Values estimated by a neural network for known or invented materials:

amorphous Co39Fe49B4Nb8; ML-r2SCAN (remark: a learned potential made the glass); energy of formation from the elements 0.1 eV atom⁻¹